Rough figures, taken from calculations and perturbed at random

We ran approximate HSE on interstitial H next to interstitial H in alpha-quartz SiO2 (P3221) (remark: the host may rearrange around H_i–H_i(-2)) and found that its E_CBM - E(2-/0) is 0.61 eV.
When a defect pair of a substitutional phosphorus atom and a substitutional tin atom (P_C–Sn_C) in cubic C (Fd-3m) is calculated with approximate HSE (remark: P_C–Sn_C(-1) may not be converged), the E_CBM - E(-/+) is 1.38 eV.